Machine-learning estimates, not calculations

## β-Si$_{3}$N$_{4}$, C–C complex (C$_{\mathrm{N}}$–C$_{\mathrm{N}}$)
ML-HSE06 hybrid DFT results
E$_{bind}$ (isolated defects minus complex) for C$_{\mathrm{N}}^{×}$ + C$_{\mathrm{N}}^{×}$ -> (C$_{\mathrm{N}}$-C$_{\mathrm{N}}$)$^{×}$: 0.83 eV

## Si, Pd–N complex (Pd$_{\mathrm{Si}}$–N$_{\mathrm{i}}$)
ML-predicted HSE06 hybrid DFT results
E$_{bind}$ (isolated defects minus complex) for Pd$_{\mathrm{Si}}^{×}$ + N$_{\mathrm{i}}^{×}$ -> (Pd$_{\mathrm{Si}}$-N$_{\mathrm{i}}$)$^{×}$: 1.4 eV

## cubic In$_{2}$O$_{3}$, Al–Na complex (Al$_{\mathrm{In}}$–Na$_{\mathrm{i}}$)
estimated HSE06 hybrid DFT results
E$_{bind}$ (isolated defects minus complex) for Al$_{\mathrm{In}}^{×}$ + Na$_{\mathrm{i}}^{•}$ -> (Al$_{\mathrm{In}}$-Na$_{\mathrm{i}}$)$^{•}$: 0.22 eV

## zinc-blende GaP (F-43m), Ge on Ga's site next to interstitial Cl
ML-estimated HSE06 hybrid DFT results
E$_{bind}$ (isolated defects minus complex) for neutral defects: 1.63 eV

## rutile SnO$_{2}$ (P4$_{2}$/mnm, #136), Fe–S complex (Fe$_{\mathrm{Sn}}$–S$_{\mathrm{O}}$)
ML-HSE06 hybrid DFT results
E$_{bind}$ (isolated defects minus complex) for Fe$_{\mathrm{Sn}}^{×}$ + S$_{\mathrm{O}}^{••••}$ -> (Fe$_{\mathrm{Sn}}$-S$_{\mathrm{O}}$)$^{••••}$: 1.13 eV

## rutile TiO$_{2}$ (P4$_{2}$/mnm, #136), C–La complex (C$_{\mathrm{Ti}}$–La$_{\mathrm{Ti}}$)
ML-predicted HSE06 hybrid DFT results
E$_{bind}$ (isolated defects minus complex) for neutral defects: 0.9 eV

## 2H-MoS$_{2}$, Ta–W complex (Ta$_{\mathrm{Mo}}$–W$_{\mathrm{Mo}}$)
surrogate HSE06 hybrid DFT results
E$_{bind}$ (isolated defects minus complex) for Ta$_{\mathrm{Mo}}$′ + W$_{\mathrm{Mo}}^{×}$ -> (Ta$_{\mathrm{Mo}}$-W$_{\mathrm{Mo}}$)′: -0.13 eV

## monoclinic ZrO$_{2}$, C–N complex (C$_{\mathrm{Zr}}$–N$_{\mathrm{O}}$)
ML-predicted HSE06 hybrid DFT results
E$_{bind}$ (isolated defects minus complex) for C$_{\mathrm{Zr}}^{×}$ + N$_{\mathrm{O}}^{•••••}$ -> (C$_{\mathrm{Zr}}$-N$_{\mathrm{O}}$)$^{•••••}$: 3.19 eV

## C (Fd-3m), Li on C's site next to Sn on C's site
estimated HSE06 hybrid DFT results
E$_{bind}$ (isolated defects minus complex) for E$_{F}$ at the VBM: 5.94 eV

## InGaZnO$_{4}$ (P2/m, #10), Be–Be complex (Be$_{\mathrm{i}}$–Be$_{\mathrm{i}}$), ordered alloy
ML-predicted HSE06 hybrid DFT results
E$_{bind}$ (isolated defects minus complex) for Be$_{\mathrm{i}}^{••}$ + Be$_{\mathrm{i}}^{••}$ -> (Be$_{\mathrm{i}}$-Be$_{\mathrm{i}}$)$^{••••}$: -1.12 eV

## m-HfO$_{2}$, Nb–Cu complex (Nb$_{\mathrm{Hf}}$–Cu$_{\mathrm{i}}$)
ML-predicted HSE06 hybrid DFT results
E$_{bind}$ (isolated defects minus complex) for E$_{F}$ at midgap: 0 eV

## zircon-type HfSiO$_{4}$, F–Zr complex (F$_{\mathrm{O}}$–Zr$_{\mathrm{Si}}$)
ML-estimated HSE06 hybrid DFT results
E$_{bind}$ (isolated defects minus complex) for F$_{\mathrm{O}}$′ + Zr$_{\mathrm{Si}}$′′ -> (F$_{\mathrm{O}}$-Zr$_{\mathrm{Si}}$)′′′: 0.96 eV

## 2H-WSe2 (P63/mmc), vacancy of Se next to interstitial Mn
estimated HSE06 hybrid DFT results
E$_{bind}$ (isolated defects minus complex) for V$_{\mathrm{Se}}^{×}$ + Mn$_{\mathrm{i}}^{••}$ -> (V$_{\mathrm{Se}}$-Mn$_{\mathrm{i}}$)$^{••}$: 1.53 eV

## 4H-SiC, N–Zr complex (N$_{\mathrm{C}}$–Zr$_{\mathrm{Si}}$)
ML-estimated HSE06 hybrid DFT results
E$_{bind}$ (isolated defects minus complex) for E$_{F}$ at midgap: 0.66 eV

## AlAs, Ni–Zn complex (Ni$_{\mathrm{Al}}$–Zn$_{\mathrm{Al}}$)
estimated HSE06 hybrid DFT results
E$_{bind}$ (isolated defects minus complex) for Ni$_{\mathrm{Al}}$′ + Zn$_{\mathrm{Al}}$′ -> (Ni$_{\mathrm{Al}}$-Zn$_{\mathrm{Al}}$)′′: -0.3 eV

## alpha-Al$_{2}$O$_{3}$, Fe–S complex (Fe$_{\mathrm{Al}}$–S$_{\mathrm{O}}$)
ML-estimated HSE06 hybrid DFT results
E$_{bind}$ (isolated defects minus complex) for E$_{F}$ at the CBM: 0.67 eV

## beta-Ga$_{2}$O$_{3}$ (C2/m, #12), Cd–vacancy complex (Cd$_{\mathrm{Ga}}$–V$_{\mathrm{O}}$)
ML-HSE06 hybrid DFT results
E$_{bind}$ (isolated defects minus complex) for Cd$_{\mathrm{Ga}}$′ + V$_{\mathrm{O}}^{×}$ -> (Cd$_{\mathrm{Ga}}$-V$_{\mathrm{O}}$)′: 0.69 eV

## GaSb, Be–La complex (Be$_{\mathrm{Ga}}$–La$_{\mathrm{Ga}}$)
ML-HSE06 hybrid DFT results
E$_{bind}$ (isolated defects minus complex) for Be$_{\mathrm{Ga}}$′ + La$_{\mathrm{Ga}}^{×}$ -> (Be$_{\mathrm{Ga}}$-La$_{\mathrm{Ga}}$)′: 0.19 eV

## CdTe, Al–P complex (Al$_{\mathrm{Cd}}$–P$_{\mathrm{Te}}$)
surrogate HSE06 hybrid DFT results
E$_{bind}$ (isolated defects minus complex) for E$_{F}$ at midgap: 0.56 eV

## ZnSe, Fe–Mn complex (Fe$_{\mathrm{i}}$–Mn$_{\mathrm{i}}$)
ML-estimated HSE06 hybrid DFT results
E$_{bind}$ (isolated defects minus complex) for Fe$_{\mathrm{i}}^{×}$ + Mn$_{\mathrm{i}}^{×}$ -> (Fe$_{\mathrm{i}}$-Mn$_{\mathrm{i}}$)$^{×}$: 0.47 eV

## zinc blende Si$_{0.5}$Ge$_{0.5}$ (F$\bar{4}$3m, #216), Cd–F complex (Cd$_{\mathrm{Ge}}$–F$_{\mathrm{i}}$), ordered alloy
ML-HSE06 hybrid DFT results
E$_{bind}$ (isolated defects minus complex) for neutral defects: 1.38 eV

## wurtzite ZnO (P63mc), Cl on O's site next to interstitial Mn
ML-HSE06 hybrid DFT results
E$_{bind}$ (isolated defects minus complex) for neutral defects: -0.12 eV

## MgO, Na–Zr complex (Na$_{\mathrm{Mg}}$–Zr$_{\mathrm{Mg}}$)
ML-predicted HSE06 hybrid DFT results
E$_{bind}$ (isolated defects minus complex) for Na$_{\mathrm{Mg}}$′ + Zr$_{\mathrm{Mg}}^{×}$ -> (Na$_{\mathrm{Mg}}$-Zr$_{\mathrm{Mg}}$)′: 0.12 eV

## GaN, In–C complex (In$_{\mathrm{Ga}}$–C$_{\mathrm{i}}$)
estimated HSE06 hybrid DFT results
E$_{bind}$ (isolated defects minus complex) for neutral defects: 0.06 eV